Output of a DFT surrogate:

With ML-r2SCAN, we obtain for Ti₃B₄P₂W₃ (space group Cmmm) a heat capacity per unit mass at constant volume and 298 K of 0.29 J g⁻¹ K⁻¹.